Machine-learning estimates, not calculations

According to ML-HSE, the Ti–Se complex (Ti_Ga–Se_O) in β-gallium oxide has a binding energy (positive if bound) for Se_O (q = +4) + Ti_Ga (q = +1) ⇌ (Se_O–Ti_Ga) (q = +5) of -1.13 eV. At the estimated HSE level, the Be–B complex (Beᵢ–B_In) in bixbyite indium oxide [Ia3̄] shows a binding energy (positive if bound) for B_In (q = 0) + Beᵢ (q = +2) ⇌ (B_In–Beᵢ) (q = +2) of 1.11 eV. At the ML-estimated HSE level, the Mg–Ca complex (Mg_Ga–Ca_In) in IGZO [P2/m] (compositionally ordered alloy) shows a binding energy (positive if bound) for Ca_In (q = 0) + Mg_Ga (q = 0) ⇌ (Ca_In–Mg_Ga) (q = 0) of 0.25 eV. At the estimated HSE level, the N–Mo complex (N_O–Mo_Al) in rhombohedral lanthanum aluminate [R3̄c] shows a binding energy (positive if bound) for Mo_Al (q = 0) + N_O (q = -1) ⇌ (Mo_Al–N_O) (q = -1) of 0.26 eV. At the estimated HSE level, Na on Mg's site next to interstitial vanadium (V, which isn't a vacancy) in MgO [Fm-3m] shows a binding energy (positive if bound) for neutral pair from neutral constituents of 5.96 eV. At the ML-HSE level, Si on Ge's site next to Y on Ge's site in rutile GeO2 [P42/mnm] shows a binding energy (positive if bound) for Si_Ge (q = 0) + Y_Ge (q = -1) ⇌ (Si_Ge–Y_Ge) (q = -1) of 0.12 eV. At the ML-predicted HSE level, the O–Fe complex (Oᵢ–Feᵢ) in 4H-silicon carbide shows a binding energy (positive if bound) for Feᵢ (q = +1) + Oᵢ (q = +1) ⇌ (Feᵢ–Oᵢ) (q = +2) of 1.19 eV. At the surrogate HSE level, the K–Al complex (Kᵢ–Al_Zr) in HZO [Pc] (compositionally ordered alloy) shows a binding energy (positive if bound) for Al_Zr (q = 0) + Kᵢ (q = +1) ⇌ (Al_Zr–Kᵢ) (q = +1) of 0.58 eV. According to estimated HSE, B on Cu's site next to In on Cu's site in Cu2O [Pn-3m] has a binding energy (positive if bound) for B_Cu (q = +1) + In_Cu (q = +1) ⇌ (B_Cu–In_Cu) (q = +2) of -0.09 eV. At the estimated HSE level, the Ga–S complex (Gaᵢ–S_As) in gallium arsenide shows a binding energy (positive if bound) for neutral pair from neutral constituents of 0.53 eV. According to ML-HSE, the Ta–Nb complex (Ta_Zr–Nb_Zr) in baddeleyite (zirconia) has a binding energy (positive if bound) for n-type limit, E_F = E_c of 0.09 eV. At the surrogate HSE level, the H–Se complex (Hᵢ–Se_S) in tungstenite (tungsten disulfide) [P6₃/mmc] shows a binding energy (positive if bound) for Se_S (q = 0) + Hᵢ (q = +1) ⇌ (Se_S–Hᵢ) (q = +1) of 0.12 eV. According to estimated HSE, the Sn–N complex (Sn_Hf–N_O) in ferroelectric orthorhombic hafnium oxide has a binding energy (positive if bound) for neutral pair from neutral constituents of 0.31 eV. According to ML-predicted HSE, the B–Ag complex (B_Si–Ag_Si) in silicon has a binding energy (positive if bound) for Ag_Si (q = +1) + B_Si (q = -1) + h⁺ ⇌ (Ag_Si–B_Si) (q = +1) of 0.73 eV. At the surrogate HSE level, the vacancy–B complex (V_O–B_Sc) in cubic scandium oxide [Ia3̄] shows a binding energy (positive if bound) for B_Sc (q = -2) + V_O (q = 0) ⇌ (B_Sc–V_O) (q = -2) of 0.87 eV. At the estimated HSE level, the K–C complex (Kᵢ–Cᵢ) in gallium antimonide shows a binding energy (positive if bound) for Cᵢ (q = -2) + Kᵢ (q = +1) ⇌ (Cᵢ–Kᵢ) (q = -1) of 0.95 eV. According to ML-estimated HSE, Ca on Be's site next to a vacancy of Be in wurtzite BeO [P63mc] has a binding energy (positive if bound) for Ca_Be (q = 0) + V_Be (q = -2) ⇌ (Ca_Be–V_Be) (q = -2) of 0.75 eV. According to surrogate HSE, the Fe–Be complex (Feᵢ–Be_Al) in alpha-alumina has a binding energy (positive if bound) for Be_Al (q = -1) + Feᵢ (q = +2) ⇌ (Be_Al–Feᵢ) (q = +1) of 1.82 eV. According to estimated HSE, the Na–Lu complex (Na_Hf–Lu_Hf) in hafnium silicate [I4₁/amd] has a binding energy (positive if bound) for n-type limit, E_F = E_c of -0.94 eV. According to ML-predicted HSE, the Ni–B complex (Niᵢ–B_C) in carbon [Fd3̄m] has a binding energy (positive if bound) for B_C (q = -1) + Niᵢ (q = +1) ⇌ (B_C–Niᵢ) (q = 0) of 1.58 eV. According to ML-estimated HSE, the Zn–Mg complex (Zn_Si–Mg_Ge) in zinc-blende SiGe (compositionally ordered alloy) has a binding energy (positive if bound) for n-type limit, E_F = E_c of -1.03 eV. At the surrogate HSE level, Hf on Ga's site next to a vacancy of Ga in zinc-blende GaP [F-43m] shows a binding energy (positive if bound) for n-type limit, E_F = E_c of 1.25 eV. According to ML-HSE, the Ge–Cl complex (Ge_Ga–Cl_N) in gallium nitride has a binding energy (positive if bound) for Cl_N (q = 0) + Ge_Ga (q = +1) ⇌ (Cl_N–Ge_Ga) (q = +1) of 0.55 eV. At the ML-estimated HSE level, the vacancy–Fe complex (V_N–Fe_Al) in aluminum nitride shows a binding energy (positive if bound) for Fe_Al (q = 0) + V_N (q = +3) ⇌ (Fe_Al–V_N) (q = +3) of 0.33 eV.